ML estimates for known or invented materials (not simulated directly):

Calculations on the (10-10) face of CdCr₂N (space group P6₃/mmc, no. 194) with ML-r2SCAN meta-GGA yield an adsorption energy of H by r2SCAN of -0.3 eV.
Calculations on the (111) face of AgPt₃ (space group Pm-3m, no. 221) with ML-r2SCAN meta-GGA yield an adsorption energy of O by r2SCAN of 1.1 eV.
With ML-RPBE, we obtain for the (001) face of Cr₄CoLa₂Ge₂ (space group I4/mmm, no. 139) an adsorption energy of O by RPBE of -1.7 eV.
Calculations on the (110) face of Pd₂Os₃Ga₃Y₂ (space group F-43m, no. 216) with an ML model of the study of adsorption in HSE06 (starting from r²SCAN's structures) yield an adsorption energy of O by HSE06 of -1.4 eV.
With ML-BEEF-vdW, on RPBE's structures, we obtain for the (031) face of Th₃B₄ (space group Immm, no. 71) an adsorption energy of H by BEEF-vdW of -0.8 eV.
With ML-RPBE, we obtain for the (01-18) surface of W5Se4S6 (space group R3m) an adsorption energy of HCOO by RPBE of -1.7 eV.
Calculations on the (31-2) face of La₉C₅₆ (space group C2/m, no. 12) with an ML model of the study of adsorption in HSE06+D4 (starting from r²SCAN+rVV10's structures) yield an adsorption energy of CO by HSE06+D4 of -0.9 eV.
Calculations on the (110) face of Hf₂B₃ (space group I-43d, no. 220) with ML-r2SCAN meta-GGA yield an adsorption energy of S by r2SCAN of -3.6 eV.
With ML-r2SCAN meta-GGA, we obtain for the (010) face of AuZr₃B (space group Cmcm, no. 63) an adsorption energy of N by r2SCAN of -3.0 eV.
Calculations on the (011) surface of Y9Ta3In4CN3 (space group Pm) with ML-RPBE yield an adsorption energy of N by RPBE of -1.9 eV.
With ML-r2SCAN meta-GGA, we obtain for the (102) face of Fe₁₄Ga₄Al₁₈Mn (space group I-4, no. 82) an adsorption energy of H by r2SCAN of -0.6 eV.
With ML-RPBE, we obtain for the (101) face of Zn₄ZrSc₃ (space group P4/mmm, no. 123) an adsorption energy of H by RPBE of -0.8 eV.